Read every value below as a machine-learned estimate of what the stated method would give, not as a calculation or measurement. Some random noise has been added.

This section concerns an interface holding a sheet density of 1.3e15 C atoms per cm² between Zr (0001) and Ti-terminated aluminium diboride-structured TiB2 (0001) (remark: this method has passed no lab check, and failed one on pairs that react), whose impurity-modified work of separation in ML-estimated r2SCAN+rVV10 is 5.43 J/m^2.
Using ML-estimated r2SCAN+rVV10, we find that the relaxed film-substrate work of separation for an interface holding C impurities at 9.6e14 cm⁻² between Bi (0001) and V-terminated 211 MAX-structured V2AlC (0001) (remark: this method has passed no lab check, and failed one on pairs that react) is 0.66 J/m^2.
For Ta (110) on rock salt-structured NaCl (001) with B impurities at 1.0e15 cm⁻² between them (remark: not checked against measurements), the interfacial work of separation (both surfaces relaxed, impurity retained by the one that binds it more strongly) expected from ML-estimated r2SCAN meta-GGA is about 0.2 J/m^2.
ML-estimated r2SCAN+rVV10 predicts the relaxed separation work (lower of the values for leaving the impurity on the film or on the substrate) for the In (101)/Al-terminated aluminium diboride-structured AlB2 (0001) interface with N at 0.57 monolayer coverage (remark: this method has passed no lab check, and failed one on pairs that react) to be 1.1 J/m^2.
With ML-estimated r2SCAN+rVV10, the relaxed adhesion energy (work per area to split the interface, minimized over which surface keeps the impurity) for Zn (0001)/molybdenum disilicide-structured MoSi2 (110) with 11.3 atoms of N per square nanometre between film and substrate (remark: this method has passed no lab check, and failed one on pairs that react) is about 1.58 J/m^2.
Based on ML-estimated r2SCAN meta-GGA, the relaxed interfacial work of separation for the Au (111)/rutile-structured RuO2 (110) junction incorporating 9.4 atoms of C per square nanometre (remark: not checked against measurements) is estimated at 0.17 J/m^2.
